Surrogate-model predictions

At the ML-predicted HSE06 level, a complex of substitutional Cu on the In sublattice and Ga in place of one In atom in bixbyite In2O3 shows a pair binding energy for a Fermi level at mid-gap of 0.11 eV.
At the ML-HSE06 level, O on the F sublattice adjacent to an empty F lattice site in α-CaF2 shows a reaction energy gain for O_F(+2) + v_F(+1) → O_F–v_F(+3) of -0.75 eV.
According to surrogate HSE06, the first-neighbour pair formed by Mg substituting for Ga and a single Si atom replacing O in β-Ga2O3 has a E_B (neutral) of 1.95 eV.
At the ML-HSE06 level, B on Mg's site next to Re on Mg's site in rock-salt MgO (remark: shallow levels aren't counted) shows a transition level above valence band (+3/+2) of 3.12 eV.
At the estimated r2SCAN level, C in interstitial configuration in the -2 charge state in silicon shows a migration energy of 0.62 eV.
At the surrogate HSE06 level, the nearest-neighbour configuration of Lu substituting for Si and an interstitial N atom in α-quartz SiO2 shows an association energy for Lu_Si(-1) + N_i(+1) → Lu_Si–N_i(0) of 2.09 eV.
According to estimated HSE06, Ge on Zr's site next to Si on Zr's site in monoclinic ZrO2 (P21/c) (remark: shallow levels aren't counted) has a transition level above valence band (+1/0) of 0.81 eV.
At the ML-HSE06 level, arsenic in place of one oxygen atom next to a H_i interstitial in cubic Y2O3 (remark: shallow levels aren't counted) shows a transition level below conduction band (+6/+4) of 4.96 eV.